Approximate values from a learned model for materials that may not exist.

Task: estimate the ML-DFT-r2SCAN result for NiPdNb2 in Pmc2_1.
Answer: electronic DOS at the Fermi energy 0.83 per eV per atom